Output of a DFT surrogate (not first-principles results):

[ML-r2SCAN] Ga₅As₂PS₃ (Pmm2), at 300 kelvin: heat-capacity-weighted anharmonic phonon linewidth as a percentage of frequency = 0.72
[ML-r²SCAN+U] Sr₂NiRhO₆ (strontium nickel rhodium oxide) (P312), at 300 kelvin: heat-capacity-weighted anharmonic phonon linewidth as a percentage of frequency = 4.32
[ML-r²SCAN+U] Cu₃ZrO₅ (copper zirconium oxide) (P1̄), at 300 kelvin: heat-capacity-weighted anharmonic phonon linewidth as a percentage of frequency = 2.82
[ML-r2SCAN] MnCu₂GeSe₄ (I4̄2m), at 300 kelvin: heat-capacity-weighted anharmonic phonon linewidth as a percentage of frequency = 2.57
[ML-r²SCAN+U] CaZnVF₆ (calcium zinc vanadium fluoride) (P3̄1c), at 300 kelvin: heat-capacity-weighted anharmonic phonon linewidth as a percentage of frequency = 2.66
[ML-r2SCAN] Sr2ZnTe2F2 (P-4m2), at 300 K: heat-capacity-weighted anharmonic phonon linewidth as a percentage of frequency = 2.17
[ML-r²SCAN+U] MoNi₂SiO₆ (P1), at 300 kelvin: heat-capacity-weighted anharmonic phonon linewidth as a percentage of frequency = 1.69
[ML-r2SCAN] AgGa₉Y₄Sr₁₄O₃₄ (P1̄), at 300 kelvin: heat-capacity-weighted anharmonic phonon linewidth as a percentage of frequency = 4.73